Neither calculated nor measured, every value below is a machine-learned model's estimate of what the named method would find. Some random noise has been added.

We consider the defect in silicon-I made by adding a single W interstitial to a dopant-vacancy complex of composition BV (remark: all defects neutral), for which the estimated hybrid DFT (HSE06) stepwise interstitial binding energy is about 4.22 eV.
If estimated r2SCAN+rVV10 is used for Cu3Au (111)/tetragonal zirconia-structured ZrO2 (101) with O at 1/3 monolayer coverage between film and substrate (remark: this method failed a lab check: a work of adhesion's change between two substrates), the resulting work of adhesion (energy per area to part the interface into relaxed surfaces, leaving the impurity where the energy is lower) is 1.2 J/m^2.
For the binding energy (positive if bound) for neutral pair from neutral constituents of a nearest-neighbor Mn_i–Ni_i pair in 4H-silicon carbide, estimated hybrid DFT (HSE06) yields about 1.8 eV.
The estimated hybrid DFT (HSE06) functional places the attachment energy (one extra neutral interstitial joining a neutral cluster, positive if bound) for the complex formed when interstitial Cr joins the GaV complex in diamond cubic Si (Fd-3m) at 2.90 eV.
We consider the Zn_Si substitutional defect at the interface of CuTe on Si (110) (remark: an idealized interface), for which the estimated DFT (r2SCAN) energy of segregation (dopant at the optimal interface site minus dopant in the semiconductor) is about -2.06 eV.
Property: segregation energy per dopant atom; system: Zn substituting for Si where WSi2 meets Si (001) (remark: an idealized interface); estimated DFT (r2SCAN) value: about -1.7 eV.
This section concerns the complex formed by oxygen-site antimony and magnesium-site boron in B1 MgO, whose association energy (neutral pair from neutral constituents, energy released on pairing) in estimated hybrid DFT (HSE06) is 5.8 eV.
Density functional theory with estimated r2SCAN+rVV10 puts the relaxed work of separation for the Al3Sc (111)-on-Ti-terminated TiB2 (0001) interface carrying N at an areal density of 1.9 nm^-2 (remark: this method has passed no lab check, and failed one on pairs that react) at 3.7 J/m^2.
Within estimated DFT (r2SCAN), the segregation energy (best interface site versus semiconductor bulk, negative values favour pile-up) for one Ni atom in an interstitial position sitting between the amorphous Sc0.8Y0.2O1.5 film and the Si (001) surface (remark: an idealized interface; a learned potential made the glass) comes to 0.3 eV.
The short answer is that the estimated hybrid DFT (HSE06) pair binding energy for neutral pair from neutral constituents (> 0 is attractive) for a vacancy–Cl defect pair (V_{P}–Clᵢ) in InP is 4.24 eV.
